According to ML-r²SCAN, Pt in W at 500 K has a grain-boundary segregation free energy ΔG_seg of -1.8 eV.
According to ML-r2SCAN+rVV10 with HSE06 band edges, hexagonal BN(0001)/CaSc2O4(100) has a valence band discontinuity ΔE_v (positive if higher in BN) of -1.2 eV.
According to ML-r²SCAN, triclinic La4AuTi5Te18 (P1) has a G of 18 GPa.
At the ML-r²SCAN level, orthorhombic W7TcSi2 (Pmma) shows an intraband plasma frequency of 3.8 eV.
At the ML-HSE06 with spin–orbit coupling level, HgZnS (56.25% Hg)/In0.0625Al0.875Ga0.0625As (substrate: GaAs(110)) (remark: this method failed a lab check) shows a valence band discontinuity ΔE_v (positive if higher in Hg0.5625Zn0.4375S) of -0.6 eV.
At the ML model of the study of adsorption in HSE06 (starting from r2SCAN+rVV10's structures) level, cubic CuAl5Se8(110) (F-43m) shows an adsorption energy E_ads of S at the HSE06 level of 0.1 eV.
According to ML-r2SCAN+rVV10 with HSE06 band edges, the TaP(001)/Cu2CdGeS4(010) interface (remark: this method failed a lab check) has an n-SBH of 0.8 eV.
At the ML-r2SCAN with HSE06's shift level, amorphous Hf40Co27Y21Ti12 oxide (remark: a learned potential made the glass; this method failed a lab check) shows a predicted Tauc gap of 4.2 eV.
At the ML-r²SCAN level, cubic CaAu2Sn (Fm-3m) shows a formation energy per atom of -0.6 eV atom⁻¹.
According to ML-HSE06, Rh on Y's site in Y2Se3 (Fddd) (remark: further charges may be stable) has a (0/-) defect level above the top of the valence band of 1.0 eV.
According to ML-r²SCAN, triclinic Rb3B3As10(112) (P-1) (from the bulk band edges) has an ionisation energy of 4.1 eV.
According to ML-r²SCAN, crystalline ZrN on amorphous ZrO2 (remark: a learned potential made the glass) has a rigid work of separation of 2.6 J/m2.